Estimated by a model fitted to DFT

Au(111) bonded to SrVO<sub>3</sub>(110) (cubic perovskite type) | ML-r2SCAN+rVV10 (remark: this method has passed no lab check, and failed one on pairs that react) | interfacial work of separation 0.79 J/m2
hexagonal CdSe(10-10) with a B2 HoHg(100) overlayer | ML-r2SCAN+rVV10 (remark: this method failed a lab check: work of separation) | interfacial work of separation 1.85 J/m2
P63/mmc PtSn(10-10) on P63/mmc Mg(0001) | ML-r2SCAN+rVV10 | interfacial work of separation 1.66 J/m2
TiO<sub>2</sub>(101) [I4<sub>1</sub>/amd] with a monoclinic YNbO<sub>4</sub>(010) overlayer | ML-r2SCAN+rVV10 | interfacial work of separation 0.5 J/m2
HfO<sub>2</sub>(010) [Pbca] with a tetragonal Fe<sub>2</sub>B(001) overlayer | ML-r2SCAN+rVV10 (remark: this method failed a lab check: work of separation) | interfacial work of separation 2.48 J/m2
B1 KF(100) with a tetragonal Mn<sub>3</sub>Ga(001) overlayer | ML-r2SCAN+rVV10 (remark: this method failed a lab check: work of separation) | interfacial work of separation 0.49 J/m2
P-6m2 WC(11-20) on Fm-3m Ag(100) | ML-r2SCAN+rVV10 | interfacial work of separation 2.72 J/m2
F-43m CdS(110) on P21/m ZrS3(001) | ML-r2SCAN+rVV10 | interfacial work of separation 0.23 J/m2
P4/nmm CaHI(001) on Pm-3m KTaO3(100) | ML-r2SCAN+rVV10 | interfacial work of separation 0.2 J/m2
cubic TaIr<sub>3</sub>(100) with a trigonal Co<sub>2</sub>AlSi<sub>2</sub>(01-11) overlayer | ML-r2SCAN+rVV10 | interfacial work of separation 5.34 J/m2
trigonal Mg<sub>3</sub>Sb<sub>2</sub>(10-11) with an orthorhombic TiGe<sub>2</sub>(001) overlayer | ML-r2SCAN+rVV10 (remark: this method failed a lab check: work of separation) | interfacial work of separation 1.07 J/m2
R-3m Bi(01-12) on Im-3m Nb(110) | ML-r2SCAN+rVV10 | interfacial work of separation 2.55 J/m2
body-centered cubic Nb(110) with a trigonal Zr<sub>5</sub>Te<sub>6</sub>(11-20) overlayer | ML-r2SCAN+rVV10 | interfacial work of separation 2.66 J/m2
rhombohedral MgAl<sub>2</sub>Se<sub>4</sub>(0001) with a tetragonal SnO<sub>2</sub>(100) overlayer | ML-r2SCAN+rVV10 | interfacial work of separation 0.33 J/m2
hexagonal GaN(10-10) with a tetragonal CaHCl(001) overlayer | ML-r2SCAN+rVV10 | interfacial work of separation 0.31 J/m2
monoclinic ScTaO<sub>4</sub>(010) with a trigonal Ti<sub>2</sub>O(0001) overlayer | ML-r2SCAN+rVV10 (remark: this method failed a lab check: work of separation) | interfacial work of separation 2.48 J/m2
rhombohedral RbHoSe<sub>2</sub>(0001) with a rhombohedral Bi<sub>4</sub>Se<sub>3</sub>(0001) overlayer | ML-r2SCAN+rVV10 (remark: this method failed a lab check: work of separation) | interfacial work of separation 0.28 J/m2
cubic CdTe(111)B with a cubic ZrRh<sub>3</sub>(111) overlayer | ML-r2SCAN+rVV10 (remark: this method failed a lab check: work of separation) | interfacial work of separation 2.09 J/m2
loellingite FeAs<sub>2</sub>(010) with a cubic ScAl<sub>3</sub>(110) overlayer | ML-r2SCAN+rVV10 (remark: this method failed a lab check: work of separation) | interfacial work of separation 2.02 J/m2
tetragonal SrTiN<sub>2</sub>(001) with a PbFCl-type NdSF(001) overlayer | ML-r2SCAN+rVV10 | interfacial work of separation 1.05 J/m2
Pd(001) bonded to Ta-terminated Ta<sub>2</sub>N(10−11) (ε-Fe2N type) | ML-r2SCAN+rVV10 (remark: this method has passed no lab check, and failed one on pairs that react) | interfacial work of separation 5.33 J/m2
tetragonal Co<sub>2</sub>B(101) with a cubic Ca(110) overlayer | ML-r2SCAN+rVV10 | interfacial work of separation 2.75 J/m2
orthorhombic RuSb<sub>2</sub>(110) with a hexagonal MoTe<sub>2</sub>(0001) overlayer | ML-r2SCAN+rVV10 | interfacial work of separation 0.35 J/m2
Mn5Si3-type Ti<sub>5</sub>Si<sub>3</sub>(10-11) with a tetragonal CoPt(100) overlayer | ML-r2SCAN+rVV10 | interfacial work of separation 4.89 J/m2